Estimated by a model fitted to DFT

At the ML-r²SCAN+rVV10 level, P3₁21 Te(101̄0)/Pnma GdGaO₃(100) shows a separation work of 0.4 J m-2.

At the ML-r²SCAN+rVV10 level, a film of RuAl(110) on CaTiO₃(100) (orthorhombic perovskite type) (remark: this method failed a lab check: a work of adhesion's change between two substrates) shows an ideal work of separation (W_sep) of 1.5 J m-2.

According to ML-r²SCAN+rVV10, P6₃/mmc Ti₃Al(101̄0)/Fm3̄m Rh(100) has a separation work of 5.9 J m-2.

According to ML-r²SCAN+rVV10, a film of Fe(110) on SrO-terminated SrTiO₃(001) (cubic perovskite type) (remark: this method failed a lab check: a work of adhesion's change between two substrates) has an ideal work of separation (W_sep) of 1 J m-2.

At the ML-r²SCAN+rVV10 level, P4/mmm CoPt(100)/Pnma PtSi(100) shows a separation work of 3.9 J m-2.

At the ML-r²SCAN+rVV10 level, Pm3̄m NbO(110)/Fm3̄m KBr(100) (remark: this method failed a lab check: work of separation) shows a separation work of 0.4 J m-2.

According to ML-r²SCAN+rVV10, P6/mmm NbAu₂(101̄0)/Fm3̄m PtSn₂(110) has a separation work of 2.9 J m-2.

According to ML-r²SCAN+rVV10, Cmcm ScSi(010)/Fm3̄m NdS(100) has a separation work of 1.2 J m-2.